Learned estimates of DFT results for possibly hypothetical materials (not simulated directly):

We ran ML-r2SCAN+U on Co11CuFO11 [C2/m, no. 12] and found that its estimated band gap is 0.83 eV.